Task: estimate the ML-r²SCAN+rVV10 result for amorphous Zn82Ga10N8 oxide (remark: a learned potential made the glass).
Answer: formation energy -1.65 eV per atom

Task: estimate the ML-r2SCAN result for CrMoB glass (atomic ratio Cr:Mo:B = 35:22:43) (remark: a learned potential made the glass).
Answer: gravimetric density 7.32 g/cm³

Task: estimate the ML-r²SCAN+rVV10 with HSE06 band edges result for monolayer WS2 on ZrSiS (remark: this method failed a lab check).
Answer: Schottky barrier Φn 1.09 eV

Q: What does ML-r²SCAN+rVV10 give for monolayer ZrNCl on Ru(11-20)?
A: The energy per unit area to separate the interface into unrelaxed slabs is 0.82 J m⁻².